Machine-learning estimates for known or invented materials (not simulated directly):

Calculations on Na$_3$Li$_6$AsP$_2$S$_{12}$ (P2$_1$/m, no. 11) with ML-r2SCANh yield an estimated bandgap energy of 3.12 eV.
Calculations on TiTaNb$_4$ (C2/m, no. 12) with ML-r²SCAN yield an estimated bandgap energy of 0.00 eV.
Calculations on HfSn$_3$F$_{12}$ (P$\bar{1}$, no. 2) with ML-r²SCAN yield an estimated bandgap energy of 4.25 eV.
Calculations on ordered Ti$_4$Al$_{2.5}$Ga$_{2.5}$Pd (P4/mmm, no. 123) with ML-r²SCAN yield an estimated bandgap energy of 0.00 eV.
Calculations on Li3Ca2Sn5 (Ibam) with ML-r²SCAN yield an estimated bandgap energy of 0.00 eV.
With ML-GGA-PBEsol, we obtain for ordered Mg$_{0.125}$Zn$_{0.875}$ (Fm$\bar{3}$m, no. 225) an estimated bandgap energy of 0.00 eV.
With ML-r2SCAN+U, we obtain for CoAlIrO6 (P-31c) an estimated bandgap energy of 0.17 eV.
Calculations on BaSrNbInO$_6$ (P1, no. 1) with ML-r²SCAN yield an estimated bandgap energy of 4.16 eV.
With ML-optB86b-vdW, we obtain for In$_{11}$S$_{16}$ (R$\bar{3}$m, no. 166) an estimated bandgap energy of 0.00 eV.
With ML-r2SCAN+rVV10, we obtain for S$_{16}$H$_{12}$F$_3$NO$_3$ (P$\bar{1}$, no. 2) an estimated bandgap energy of 2.74 eV.
With ML-r²SCAN, we obtain for HfV(AsO4)3 (R-3) an estimated bandgap energy of 2.28 eV.
Calculations on V$_5$Cr (Cmmm, no. 65) with ML-r2SCAN+rVV10 yield an estimated bandgap energy of 0.00 eV.